Pm-3m BaNbO3(100) on Fm-3m Cu(111) | ML-r²SCAN+rVV10 (remark: this method failed a lab check) | W_sep 1.66 J/m2
tetragonal TaO₂(100) on top of Tl₂PdC₂(101̄0) [P3̄m1] | ML-r²SCAN+rVV10 (remark: this method failed a lab check) | W_sep 0.51 J/m2
hexagonal MgB₂(101̄0) on top of cubic CeO₂(111) | ML-r²SCAN+rVV10 (remark: this method failed a lab check) | W_sep 2.38 J/m2
P6/mmm YB2(10-11) on P-3m1 SrZn2P2(0001), fit 2 | ML-r²SCAN+rVV10 (remark: this method failed a lab check) | W_sep 1.67 J/m2
rhombohedral TlSbTe₂(101̄4) on top of hexagonal MoSe₂(0001) | ML-r²SCAN+rVV10 (remark: this method failed a lab check) | W_sep 0.32 J/m2
tetragonal MgF₂(110) on top of tetragonal CuGaSe₂(110) | ML-r²SCAN+rVV10 (remark: this method failed a lab check) | W_sep 0.36 J/m2
orthorhombic Pd₃Te₂(010) on top of tetragonal TiAlN₂(001) [rock salt (100)], fit 2 | ML-r²SCAN+rVV10 (remark: this method failed a lab check) | W_sep 2.19 J/m2
cubic Na(110) on top of cubic Rb₂S(110) | ML-r²SCAN+rVV10 (remark: this method failed a lab check) | W_sep 0.33 J/m2